At the ML-r2SCAN with HSE06 band edges level, oxygen-site fluorine in triclinic KLi4NbO5 (P-1, triclinic) (remark: further charges may be stable) shows a transition level above valence band (+1/0) of 4.3 eV. At the ML-HSE06 level, a lithium antisite on the arsenic site in tetragonal Al2AsLiS2 (I-4m2, tetragonal) (remark: further charges may be stable) shows a transition level above valence band (+1/0) of 1.5 eV.